{"formula": "AsI3 (2L)", "xc": "ML-r2SCAN+rVV10", "remark": "this method failed a lab check", "work of separation W_sep [J m⁻²]": 0.21}
{"formula": "cubic SrHg(110)/cubic KCl(100) interface", "xc": "ML-r2SCAN+rVV10 with HSE06 band edges", "remark": "this method failed a lab check", "n-type barrier height [eV]": 0.9}
{"formula": "Sr-terminated SrZrO3(010) covered by La(111)", "xc": "ML-r2SCAN+rVV10", "remark": "this method failed a lab check", "W_sep [J m⁻²]": 1.3}
{"formula": "Ti3Au on amorphous Al2O3", "xc": "ML-DFT (r2SCAN)", "remark": "a learned potential made the glass; this method failed a lab check", "effective workfunction Φ_eff [eV]": 3.8}
{"formula": "AlZn6CuGe4Bi3Au5", "sg": "I-42m", "xc": "ML-r2SCAN+rVV10", "ΔEf [eV atom⁻¹]": -0.1}
{"formula": "Be2(FeO3)(OH)", "sg": "Pbca", "xc": "ML-hybrid DFT (HSE06)", "estimated Eg [eV]": 3.6}
{"formula": "ordered RbCuSe0.5S0.5", "sg": "I-4m2", "case": "selenium vacancy, growth conditions most conducive to defect formation", "xc": "ML-r2SCAN+rVV10 with HSE06 band edges", "remark": "further charges may be stable", "defect formation energy with EF halfway between the VBM and CBM [eV]": 2.3}
{"formula": "amorphous Co72Ta28 oxide", "xc": "ML-r2SCAN+rVV10", "remark": "a learned potential made the glass", "E [GPa]": 99}
{"formula": "Fm-3m Cu(100) on F-43m BeTe(110)", "xc": "ML-r2SCAN+rVV10 with HSE06 band edges", "remark": "this method failed a lab check", "n-type barrier height [eV]": 1.3}
{"formula": "NbS2/1L-PdS2", "xc": "ML-r2SCAN+rVV10 with HSE06 band edges", "remark": "this method failed a lab check", "n-type barrier height [eV]": 1.7}
{"formula": "Zr2NbGe2", "sg": "P4/mbm", "case": "(221) slab", "xc": "ML-DFT (r2SCAN)", "E_surf [J m⁻²]": 2.1}
{"formula": "CuAl contact on GaN(000-1)", "xc": "ML-DFT (r2SCAN)", "interface energy [J m⁻²]": 0.3}
{"formula": "cubic RbBr(110)/tetragonal Bi2OS2(001) heterointerface, lattice match 2", "xc": "ML-r2SCAN+rVV10 with HSE06 band edges", "valence band lineup (RbBr measured from Bi2OS2) [eV]": -1.5}
{"formula": "a-SiO2 with a crystalline MoSbC2 overlayer", "xc": "ML-DFT (r2SCAN)", "remark": "a learned potential made the glass", "work of separation W_sep without relaxation [J m⁻²]": 0.3}
{"formula": "YTaO4(010) covered by TiN(001)", "xc": "ML-r2SCAN+rVV10 with HSE06 band edges", "n-type barrier height [eV]": 0.5}
{"formula": "Al31.5In4.7Sn3.1O60.6 glass", "xc": "ML-r2SCAN+rVV10", "remark": "a learned potential made the glass", "formation energy E_f [eV atom⁻¹]": -2.9}
{"formula": "KIr2As2", "sg": "Pmna", "case": "(010) slab", "xc": "ML-r2SCAN+rVV10", "work function [eV]": 1.6}
{"formula": "Bi38.8Al1.2O60 glass", "xc": "ML-DFT (r2SCAN)", "remark": "a learned potential made the glass", "static k value": 25}
{"formula": "CaMnHf2Se6", "sg": "Fdd2", "xc": "ML-r2SCAN+rVV10, quasi-harmonic to first order", "r2SCAN-calculated average linear thermal expansivity at T = 300 K [×10⁻⁶ K⁻¹]": 12}
{"formula": "FeMg5Ag6", "sg": "P2/m", "xc": "ML-DFT (r2SCAN)", "bulk modulus [GPa]": 77}
{"formula": "Sr8Bi5F", "sg": "I-4", "xc": "ML-r2SCAN+rVV10", "hole mass [mₑ]": 0.5}
{"formula": "tetragonal Ta2Se(001)/cubic YRh2(110) interface", "xc": "ML-r2SCAN+rVV10", "remark": "this method failed a lab check", "W_sep [J m⁻²]": 1.5}
{"formula": "Bi2CuInO6", "sg": "P2/m", "xc": "ML-hybrid DFT (HSE06)", "electronic dielectric constant": 6.6}
{"formula": "TaS", "sg": "P-62m", "case": "S migration by the vacancy mechanism, path: the easiest", "xc": "ML-r2SCAN on a learned potential's paths", "migration energy [eV]": 2.5}